{"formula": "MgAl", "sg": "Cmme", "case": "(001) surface", "xc": "an ML model of the study of adsorption in HSE06 (starting from r²SCAN's structures)", "DFT-HSE06 adsorption energy of atomic oxygen [eV]": -1.51}
{"formula": "Na3In3Sn5", "sg": "P-43m", "case": "(110) surface", "xc": "an ML model of the study of adsorption in HSE06 (starting from r²SCAN's structures)", "DFT-HSE06 adsorption energy of atomic chlorine [eV]": -1.41}
{"formula": "Ti10NbCr17S48", "sg": "C2/m", "case": "(13-1) surface", "xc": "ML-DFT (r2SCAN)", "S adsorption energy (r2SCAN) [eV]": -0.52}
{"formula": "Ba₃Fe₇AgPt₃", "sg": "Pnma", "case": "(101) surface plane", "xc": "ML-RPBE", "adsorption energy of NH₂ calculated with the RPBE functional [eV]": -0.65}